The following values are all machine-learning estimates of the named functional's results, rather than calculations or measurements. Some random noise has been added.

Here the interfacial dopant segregation energy for one Au atom in an interstitial position placed at the Ti (hcp)-on-Si(100) interface (remark: an idealized interface) is given by ML-estimated r2SCAN as -2.75 eV.
Within the ML-estimated r2SCAN approximation, the energy of segregation (dopant at the optimal interface site minus dopant in the semiconductor) for the Zn-on-Si substitution at the Sc2Pt/Si(110) interface (remark: an idealized interface) takes the value -1.9 eV.
As for the selenium–carbon complex (Se(O)–C(O)) in sinoite (Si2N2O), the E_bind (neutral pair from neutral constituents, positive means attraction) with ML-estimated HSE06 comes out at about 0.0 eV.
If ML-estimated HSE06 is used for the (P_Si–Mn_i) defect complex in zinc-blende SiGe (ordered alloy phase), the resulting complex binding energy for neutral pair from neutral constituents (positive = bound) is 0.6 eV.
